Estimates, from a fitted model

For each compound: ML-estimated elastic constant c44 [GPa]; ML-estimated highest zone-centre phonon frequency [cm⁻¹]; ML-estimated volume per atom V₀ [Å³/atom]
Cl3 Co1 K1: 8.4, 308, 24
V0.26Ti0.74: 40.0, 279, 16.5
Ga2 Ti1: 73, 278, 15.8
Br13 Fe5: 6.0, 283, 27
Se8 W3 Zr1: 15.8, 306, 21
Ag0.97O0.03 (Fm-3m): 45.0, 196, 17.0
Co2 Cr1 Ge1: 130, 259, 11.7
TiMg0.049B0.931: 167, 739, 11.0
Hf1 In3 O20 P3 W2: 41.6, 1232, 14.0
Ta1 V1 Zr1: 27.9, 265, 18.6
MoFeCr: 93, 336, 13.0
Ca1 Cu2 Sn1: 36.7, 215, 18.6
Al1 Mo1 Nb1: 93, 391, 16.0
Nb2 Pb3 S9 Zn1: 21.3, 435, 23
Sr0.85Ba0.15N2O6: 15.4, 1437, 13.3
Nb3.88Ge0.12: 22.9, 230, 17.9
Ga6 Hg2 La1 Zr3: 58, 241, 19.6
Ir11Ni2 (I-43m): 181, 220, 13.8
Cu0.87Au0.13: 70, 241, 12.5
Mg0.55Fe0.45O: 97, 522, 9.7
Nb3.39Si0.61: 82, 355, 17.3
Ca1 Mn1: 21.7, 221, 26
Mg0.97Sc0.03O2H2: 22.9, 3921, 8.2
F1 Sb1 Zr1: 29.5, 345, 19.7
Ti0.49V0.51: 39.5, 271, 15.7
F: 1.66, 1108, 15.2